These calculated values have been blurred a little, so none is exact.

Within approximate r2SCAN, the E(d = 4.74 Å) − E(nearest pair) for q = +4 (lowest found) for a complex of a missing O atom and a missing O atom (v_O–v_O) in rhombohedral lanthanum aluminum oxide comes to about 0.2 eV.
Property: bulk-to-interface segregation energy ΔE_seg (Si₀.₅Ge₀.₅ bulk reference); system: Te_Ge or Te_Si at the Si₀.₅Ge₀.₅/Si(001) interface (1.69×10¹⁴ per cm²) (remark: the alloy is an ordered stand-in); approximate r2SCAN value: -0.12 eV.
According to approximate HSE06, the binding energy of the complex for neutral defects (positive = bound) for a complex of a Sn-for-Hf substitution and a missing O atom (Sn_Hf–v_O) in monoclinic hafnium dioxide equals about 3.02 eV.
For a complex of a Ga-for-Al substitution and a Zn-for-Al substitution (Ga_Al–Zn_Al) in alpha-aluminium oxide, the acceptor ionization energy (0/−) at the approximate r2SCAN level of theory is 0.57 eV.
In the case of a complex of an Al-for-Ga substitution and an Al-for-Ga substitution (Al_Ga–Al_Ga) in beta-gallia, the binding energy of the complex for E_F at midgap (positive = bound) from approximate HSE06 is about 0.17 eV.
For a complex of a Sc-for-Hf substitution and a Ti-for-Hf substitution (Sc_Hf–Ti_Hf) in ferroelectric orthorhombic hafnium dioxide, the approximate PBE0 acceptor ionization energy (0/−) is 1.58 eV.
In the approximate r2SCAN description of v_As-mediated Sb_As diffusion in ordered In₀.₅Ga₀.₅As (No. 115, ordered zinc-blende, singly positive), the peak energy of the highest guest-atom jump is about 2.66 eV.
For the binding energy of the complex for (C_N–Sc_Ga)⁻ from C_N⁻ + Sc_Ga⁰ (positive = bound) of a complex of a C-for-N substitution and a Sc-for-Ga substitution (C_N–Sc_Ga) in wurtzite gallium(III) nitride, approximate HSE06 yields about -0.5 eV.
Within the approximate r2SCAN approximation, the E(+/0) - E_VBM for a complex of a F-for-O substitution and a Zr-for-Al substitution (F_O–Zr_Al) in alpha-aluminium oxide (No. 167) takes the value 5.8 eV.
